Estimates, from a fitted model

ML-estimated elastic constant c12 [GPa]:
Ca0.48La0.52: 20
Na2PtF6 (P63mc): 28
Ta0.33W0.67: 200
B3F5: 4.2
KCl0.1Br0.9: 6.3
InNi2V: 160
Al2GeMo5: 130
SmCu1.27Al10.73: 52
Ga4.81Te2.19W3: 67
BCNTb: 110
Li0.4Na0.6F: 29
KCl0.99Br0.01: 6.7
Sr0.07La1.93ZnO4: 90
CdAgF3: 58
Zn0.93Co0.07O: 130
Yb2Ti2S7: 42
Fe0.84Ni0.16 (Fm-3m): 130
Rb3As2I9 (P-3m1): 9
Co0.88Au3.12: 140